Machine-learning estimates, not calculations

{"formula": "Ho (101̄0) on top of ZrTe (101̄0)", "xc": "estimated r2SCAN+rVV10", "work of separation [J/m²]": 1.8}
{"formula": "CuZn (110) bonded to HfC (110)", "xc": "estimated r2SCAN+rVV10", "remark": "this method has passed no lab check, and failed one on pairs that react", "work of separation [J/m²]": 3.5}
{"formula": "MgF₂ (101) on top of Te₂O₅ (100)", "xc": "estimated r2SCAN+rVV10", "work of separation [J/m²]": 1.1}
{"formula": "Ac (110) on top of Ti₃Al (202̄1)", "xc": "estimated r2SCAN+rVV10", "work of separation [J/m²]": 2.1}